Compound, Space group, System, Functional, Remark, Result
"melt-quenched amorphous ZnO–HfO2 (55 mol% ZnO, 45 mol% HfO2)", -, -, ML-DFT (r2SCAN), a learned potential made the glass, static relative permittivity 16.7
Bi₂AgSc₂LuB₄O₁₄, "P2₁/c, No. 14", -, ML-DFT (r2SCAN), -, high-frequency dielectric constant 4.17
AlP0.75Sb0.25/Si0.09375Ge0.78125Sn0.125 on GaAs(001), -, -, ML-HSE06+SOC, this method failed a lab check, conduction band step from AlP₀.₇₅Sb₀.₂₅ to Si₀.₀₉₃₇₅Ge₀.₇₈₁₂₅Sn₀.₁₂₅ 0.21 eV
Zr₂Ti₃Al₃Sb₂Ru₉, "P-1, No. 2", "Al and Ti on each other's sites, charge: 0", ML-DFT (r2SCAN), -, energy cost of swapping two nearby atoms 0.16 eV
NiSi₂/β-Ga₂O₃(100) metal-semiconductor junction, -, -, ML-r²SCAN with HSE06 band edges, this method failed a lab check, electron injection barrier 0.45 eV
PbHfO3/KNbO3 on SrHfO3(001), -, -, an ML model of a dielectric-dependent hybrid+SOC, this method failed a lab check, valence band step from KNbO₃ to PbHfO₃ 0.51 eV
Fe₄₉Si₂₇B₈P₁₆ glass, -, -, ML-DFT (r2SCAN), a learned potential made the glass, formation energy relative to the pure elements -0.03 eV per atom
amorphous Al40Hf37Ni23 oxide, -, -, ML-r²SCAN+rVV10, a learned potential made the glass, formation energy relative to the pure elements -3.21 eV per atom
CuLa₃GeSe₇, "P6₃, No. 173", -, ML-r²SCANh, -, high-frequency dielectric constant 7.46
La2Nd4Sc3Tl3O18, P-1, -, ML-hybrid DFT (HSE06), 4f levels left out, estimated VBM–CBM gap 3.52 eV
NbSc₅N₄(001) surface, "C2/m, No. 12", -, ML-DFT (r2SCAN), -, workfunction 3.40 eV
digallium selenide, "P4/nmm, No. 129", -, ML-PBEsol+SOC, -, bulk resistivity at room temperature 38.5 μΩ·cm
Hf3ScB3Pt4, R-3m, -, ML-DFT (r2SCAN), -, estimated VBM–CBM gap 0.00 eV
Be₄Li₁₀O₉, "P-1, No. 2", -, ML-hybrid DFT (HSE06), -, estimated VBM–CBM gap 6.88 eV
Ru₂Ir₃CrScSm₅(110) surface, "P1, No. 1", -, ML-DFT (r2SCAN), -, workfunction 2.91 eV
In0.125Al0.875N/Al0.125Ga0.875N on AlN(10−10), -, -, ML-HSE06+SOC, this method failed a lab check, conduction band step from In₀.₁₂₅Al₀.₈₇₅N to Al₀.₁₂₅Ga₀.₈₇₅N -0.37 eV
N in Pt at 600 K, -, -, ML-DFT (r2SCAN), -, free energy change per solute atom on segregation from the bulk to grain boundaries -0.37 eV
Na6GeI8, Fm-3m, -, ML-r²SCAN+rVV10, -, electron effective mass m* 0.58 m_e
HgGa₄V₁₁As₄Se₁₇, "P4mm, No. 99", Ga antisite on the Hg site, ML-hybrid DFT (HSE06), further charges may be stable, (0/+) CTL above the VBM 0.85 eV
AlAs0.5P0.5/Al0.6875Ga0.3125As0.25Sb0.75 on AlSb(001), -, -, ML-HSE06+SOC, this method failed a lab check, conduction band step from AlAs₀.₅P₀.₅ to Al₀.₆₈₇₅Ga₀.₃₁₂₅As₀.₂₅Sb₀.₇₅ 0.76 eV
PdFe₂Si, "Pm-3m, No. 221", -, ML-DFT (r2SCAN), -, shear modulus G 56 GPa
TlKBr₄, "Pnna, No. 52", -, ML-HSE06+D3, -, estimated VBM–CBM gap 2.87 eV
PdRhTi₄, "Cmmm, No. 65", -, ML-DFT (r2SCAN), -, plasma energy 4.02 eV
tetragonal AlInP₂(100) [zincblende (110)] grown on orthorhombic ScAlN₂(010) [wurtzite (10-10)], -, -, ML-r²SCAN+rVV10, this method failed a lab check, work of interfacial separation 1.77 J/m2